ML-HSE gives AgZn2InS4 (Pmn21, #31) an electronic contribution to the dielectric constant of 5.45.
ML-HSE gives KMnPO4·6H2O (Pmn21, #31) an electronic contribution to the dielectric constant of 2.28.